Output of a DFT surrogate for real and hypothetical materials (not calculations)

Calculations on an isolated Mg impurity in hexagonal Zr (space group P6$_{3}$/mmc) with ML-r2SCAN yield a ΔH$_{sol}$ (elemental solute reference) of 0.23 eV.
Calculations on monoclinic Pd$_{2}$CdO$_{2}$IBr (space group Cm) with ML-r2SCAN+rVV10 yield a hole effective mass m$_{p}$* of 1.03 m_0.